crystal, symmetry, system, method, remark, result
Zr3TiN5, C2/m, -, ML-DFT (PBEsol), -, electrical resistivity at 300 K 65 uOhm cm
Ge0.32As0.19Sb0.06Te0.43 glass, -, -, ML-r²SCAN+rVV10, a learned potential made the glass, E-modulus 26.7 GPa
PtSi contact on diamond(110), -, -, ML-r2SCAN meta-GGA, -, interfacial energy per unit area (γ_int) 3.90 J/m2
Cd3Tl/amorphous HfSiO4 interface, -, -, ML-r2SCAN meta-GGA, a learned potential made the glass; this method failed a lab check, effective work function (EWF) 4.04 eV
FrBa2SiO4F, I4/mcm, -, ML-r2SCAN meta-GGA, -, ε∞ (r2SCAN) 3.18
AgScV2Te4, P21/m, "Vac_Ag migration, ion charge: 2, path: the easiest", ML-r²SCAN+rVV10 on a learned potential's paths, -, migration barrier Em 0.53 eV
Co3PaO6, P-1, -, ML-HSE06 hybrid DFT, -, electronic dielectric constant 5.10
Ag3GaSe3, P21/c, -, ML-r²SCAN+rVV10, -, hole mass 0.81 m₀
Sr4RhTaO8, Cmmm, "C on O's site, in the growth that favours it most", ML-r²SCAN with HSE06 band edges, further charges may be stable, E_form (EF at midgap) 5.81 eV
Mg5Sn2O9, C2/m, (001) surface, ML-r2SCAN meta-GGA, -, ionization energy 6.44 eV
Y2SiTe, R-3m, (10-14) surface, ML-r2SCAN meta-GGA, -, ΔE_ads(CO) at the r²SCAN level -1.15 eV
interface of GaP with InxAl1−xAs (x = 0.25) on a (001) GaP substrate, -, -, ML-HSE06 + spin-orbit coupling, this method failed a lab check, valence band lineup (first layer measured from the second layer) -0.38 eV